Estimated by a model fitted to DFT

[surrogate r2SCAN] hexagonal La2O3, C_O + V_O complex in the -2 charge state: kinetic barrier to long-range diffusion = 2.09 eV
[ML-r2SCAN] TiN (Fm-3m), vacancy-mediated Ni diffusion, rock-salt, on N's site, paired with a vacancy of N: kinetic barrier to long-range diffusion = 4.25 eV
[surrogate r2SCAN] rock-salt TaC, Al on C moving with a neighbouring V_C: migration barrier = 4.28 eV
[ML-HSE06] zinc-blende ZnS, Y_Zn–V_Zn pair in the -1 charge state: activation energy for migration = 1.59 eV
[ML-HSE06] rutile TiO2, Ru_i in the +3 charge state: long-range migration barrier = 2.25 eV
[ML-estimated r2SCAN] SrTiO3 (I4/mcm), interstitial Zn atom [+3], tetragonal: migration energy = 1.49 eV
[surrogate HSE06] silicon, substitutional Zr on the Si sublattice diffusing with a Si vacancy in the 0 charge state: diffusion barrier = 2.23 eV
[estimated r2SCAN] SiC (P63mc), vacancy-mediated copper diffusion, 4H, on Si's site, paired with a vacancy of Si, charge 0: energy barrier for diffusion (excluding formation) = 3.77 eV
[ML-estimated r2SCAN meta-GGA] ordered zinc blende SiGe, interstitial vanadium diffusion, q=+3: migration barrier = 1.32 eV
[ML-estimated HSE06] HfO2 (Pca21), +2 state of the Ag interstitial, polar orthorhombic: hopping barrier for long-range diffusion = 1.71 eV
[surrogate r2SCAN] ZnSe (F-43m), Ru migration by the interstitial mechanism, zinc-blende, charge +1: migration barrier = 0.78 eV
[ML-r2SCAN] orthorhombic Si2N2O, Ga_i in the +3 charge state: hopping barrier for long-range diffusion = 0.79 eV
[surrogate DFT-r2SCAN] rutile GeO2, vanadium diffusing interstitially, charge state +2: migration barrier = 1.21 eV
[estimated r2SCAN] ZrO2, diffusing La interstitials in charge state +3, tetragonal: energy barrier for diffusion (excluding formation) = 2.27 eV
[ML-estimated r2SCAN] GaP (F-43m), +1 state of interstitial I atoms, zinc-blende: migration barrier = 1.24 eV
[surrogate HSE06] LiTaO3, interstitial Zr in charge state +2, rhombohedral: migration barrier = 2.07 eV